A fitted model's guesses.

When a substitutional Mn impurity at the O site in triclinic Mg3RuO5 (P-1) is calculated with ML-HSE06 (remark: further charges may be stable), the transition level above valence band (+1/0) is 1.06 eV.
We ran ML-r2SCAN+rVV10 with HSE06 band edges on S on C's site in Ba8CS6 (P63) (remark: further charges may be stable) and found that its transition level above valence band (+1/0) is 0.84 eV.
We ran ML-r2SCAN with HSE06 band edges on a substitutional Nb impurity at the Si site in orthorhombic CdSiAsP (I212121) (remark: further charges may be stable) and found that its transition level above valence band (+1/0) is 0.70 eV.
We ran ML-r2SCAN with HSE06 band edges on a substitutional La impurity at the Ba site in orthorhombic Ba2BiAlO5 (Imma) (remark: further charges may be stable) and found that its transition level above valence band (+1/0) is 2.86 eV.
When a substitutional Cl impurity at the O site in orthorhombic C7H5IO (P212121) is calculated with ML-r2SCAN with HSE06 band edges (remark: further charges may be stable), the transition level above valence band (+1/0) is 1.39 eV.
We ran ML-r2SCAN with HSE06 band edges on a native O interstitial in monoclinic Cd2ZrO4 (P21/c) (remark: further charges may be stable) and found that its transition level above valence band (+1/0) is 0.92 eV.
When a native Te interstitial in orthorhombic Cd2BeTe3 (Pna21) is calculated with ML-HSE06 (remark: further charges may be stable), the transition level above valence band (+1/0) is 0.29 eV.
When a substitutional La impurity at the Ba site in orthorhombic BaSr2ZnO4 (Cmcm) is calculated with ML-r2SCAN with HSE06 band edges (remark: further charges may be stable), the transition level above valence band (+1/0) is 4.36 eV.